| Crystal | Symmetry | Theory | Result |
|---|---|---|---|
| ruthenium(III) iodide | #12 | ML-r²SCAN+rVV10 | elastic modulus c12 15 GPa |
| Ag1 Ba2 O6 Se1 | #3 | ML-DFT (r2SCAN) | highest Γ-point LO phonon wavenumber 698 cm^-1 |
| Hg3 I8 Mn1 | #166 | ML-r²SCAN+rVV10 | volume per atom 37.0 Å^3/atom |
| Ba2 Bi1 Mn1 P1 | #11 | ML-r²SCAN+rVV10 and r²SCAN | stabilisation energy of the hole polaron 22.7 meV |